Estimated by a model fitted to DFT

At the ML-r²SCAN+rVV10 level, a ZrC (100)/TiS3 (10-1) stack (remark: this method failed a lab check: work of separation) shows a work of separation (WoS) of 1.17 J m⁻².
At the ML-r²SCAN+rVV10 level, a Re (0001)/tetragonal MoO2 (100) stack shows a work of separation (WoS) of 3.26 J m⁻².
At the ML-r²SCAN+rVV10 level, I4/mmm Ba4Sb2O(001) on Fm-3m CaO(100) shows a work of separation (WoS) of 0.49 J m⁻².
At the ML-r²SCAN+rVV10 level, a TiSi2 (001) (Fddd)/tetragonal YSi2 (001) stack shows a work of separation (WoS) of 2.28 J m⁻².
According to ML-r²SCAN+rVV10, a Sr (0001)/Er (10-11) stack has a work of separation (WoS) of 1.38 J m⁻².
According to ML-r²SCAN+rVV10, a Li3Sb (100)/CaSO4 (010) stack has a work of separation (WoS) of 0.61 J m⁻².
At the ML-r²SCAN+rVV10 level, P63/mmc WSe2(0001) on P-3m1 MgI2(0001) shows a work of separation (WoS) of 0.21 J m⁻².
According to ML-r²SCAN+rVV10, a NaHF2 (11-20)/CuGaSe2 (110) stack has a work of separation (WoS) of 0.59 J m⁻².
At the ML-r²SCAN+rVV10 level, Pm-3n Cr3Si(100) on I41/amd YSi2(001) shows a work of separation (WoS) of 3.44 J m⁻².
At the ML-r²SCAN+rVV10 level, a PrPt2 (110)/Gd2O3 (110) stack (remark: this method failed a lab check: work of separation) shows a work of separation (WoS) of 1.93 J m⁻².
According to ML-r²SCAN+rVV10, I4/mcm Ta2Ni(211) on Fm-3m TaN(100) has a work of separation (WoS) of 3.58 J m⁻².
According to ML-r²SCAN+rVV10, a LaSn3 (110)/MoP (0001) stack has a work of separation (WoS) of 3.29 J m⁻².
At the ML-r²SCAN+rVV10 level, a Fe3O4 (100)/PbSe (110) stack (remark: this method failed a lab check: work of separation) shows a work of separation (WoS) of 0.8 J m⁻².
According to ML-r²SCAN+rVV10, a NbO (100)/Ac (100) stack has a work of separation (WoS) of 2.35 J m⁻².
At the ML-r²SCAN+rVV10 level, a Ni (100)/Ca (110) stack shows a work of separation (WoS) of 2.62 J m⁻².
At the ML-r²SCAN+rVV10 level, P-4m2 AlInAs2(112) [zincblende (110)] on P4/nmm LaCuOSe(102) shows a work of separation (WoS) of 0.86 J m⁻².
According to ML-r²SCAN+rVV10, a TiAl3 (001)/CsAgO (110) stack (remark: this method failed a lab check: work of separation) has a work of separation (WoS) of 1.16 J m⁻².
According to ML-r²SCAN+rVV10, a Pt2Si (112)/monoclinic MoO2 (10-1) stack has a work of separation (WoS) of 1.12 J m⁻².
At the ML-r²SCAN+rVV10 level, P6/mmm NdGa2(0001) on Fm-3m Rh(110) shows a work of separation (WoS) of 4.49 J m⁻².
At the ML-r²SCAN+rVV10 level, P4132 Ta3Al2C(100) on I41/a CaMoO4(001) (remark: this method failed a lab check: work of separation) shows a work of separation (WoS) of 1.67 J m⁻².
At the ML-r²SCAN+rVV10 level, a VRh3 (100)/KI (100) stack (remark: this method failed a lab check: work of separation) shows a work of separation (WoS) of 0.74 J m⁻².
At the ML-r²SCAN+rVV10 level, a ScAl3 (111)/KZnF3 (110) stack (remark: this method failed a lab check: work of separation) shows a work of separation (WoS) of 1.01 J m⁻².
According to ML-r²SCAN+rVV10, a SrHg (111)/Tc (10-11) stack has a work of separation (WoS) of 2.4 J m⁻².
At the ML-r²SCAN+rVV10 level, an Al (111)/LaTaO4 (001) stack (remark: this method failed a lab check: work of separation) shows a work of separation (WoS) of 0.76 J m⁻².
At the ML-r²SCAN+rVV10 level, Co (0001) on YPO4 (100) (zircon type) (remark: this method failed a lab check: a work of adhesion's change between two substrates) shows an interfacial cleavage energy of 0.82 J m⁻².
At the ML-r²SCAN+rVV10 level, I4/mmm Gd2BiO2(001) on I41/amd TaBO4(110) (remark: this method failed a lab check: work of separation) shows a work of separation (WoS) of 2.42 J m⁻².
According to ML-r²SCAN+rVV10, a BiOBr (001)/Cu2CdSnS4 (001) stack has a work of separation (WoS) of 0.35 J m⁻².
According to ML-r²SCAN+rVV10, a HoMg (110)/TaB2 (10-11) stack has a work of separation (WoS) of 2.85 J m⁻².
According to ML-r²SCAN+rVV10, a WC (10-10)/Ba2In2O5 (100) stack (remark: this method failed a lab check: work of separation) has a work of separation (WoS) of 2.15 J m⁻².
According to ML-r²SCAN+rVV10, Au (111) on Mo-terminated Mo3Si (110) (A15 type) (remark: this method has passed no lab check, and failed one on pairs that react) has an interfacial cleavage energy of 3.38 J m⁻².
According to ML-r²SCAN+rVV10, Im-3m Na(100) on I4/m Ta4N5(100) has a work of separation (WoS) of 1.25 J m⁻².
According to ML-r²SCAN+rVV10, a ScPdSb (110)/LaGaO3 (100) stack has a work of separation (WoS) of 1.54 J m⁻².